Wherever a method is named below, the value is a machine-learned estimate of what it would give, not a calculation or measurement. Some random noise has been added.

For Ti-ended Ti5Si3(0001) (Mn5Si3 structure) coated with Sn(100), with F impurities at 6.3e14 cm⁻² at the boundary (remark: not checked against measurements), ML-estimated r2SCAN gives the film-substrate work of separation (including relaxation, with the impurity remaining on the surface where it is more stable) as 0.5 J/m².
The short answer is that the ML-estimated HSE06 binding energy (neutral pair relative to its separate neutral parts, positive if bound) for monolayer MoS2 with substitutional Cl on the S site sitting right next to substitutional W on the Mo site is 1.34 eV.
Using ML-estimated r2SCAN, we find that the interface segregation energy for the ScRh/SiGe(110) interface with the Sb-on-Si substitution (remark: an idealized interface) is -0.7 eV.
If you need the bulk-to-interface transfer energy (dopant energy at the best interface site minus that in the semiconductor) for the CaGe/Si(110) interface with substitutional Sb (remark: an idealized interface), ML-estimated r2SCAN gives -1.7 eV.
For a system consisting of a film of Li(110) on anti-CdI2-type Ta2C(0001) with S at an areal density of 7.4 nm^-2 at the interface (remark: not checked against measurements), the ML-estimated r2SCAN relaxed work of separation (impurity left on the energetically preferred surface) is 1.3 J/m².
For the segregation energy per atom (most stable interface position minus a position inside the semiconductor) of one Sn atom in place of a host Ge atom placed at the PtGe2-on-Ge(001) interface (remark: an idealized interface), ML-estimated r2SCAN yields about -0.3 eV.
Turning to an interstitial Zr atom in the interfacial region of Be/Si(110) (remark: an idealized interface), the ML-estimated r2SCAN interface segregation energy (lowest-energy interface site minus semiconductor bulk site) amounts to -2.4 eV.
Here the work of separation (relaxed, with the impurity staying on whichever surface gives the lower energy) for the Co(0001)/ScPO4(100) (zircon structure) stack with 6.6 Cl atoms per square nanometre between the layers (remark: not checked against measurements) is given by ML-estimated r2SCAN as 0.31 J/m2.
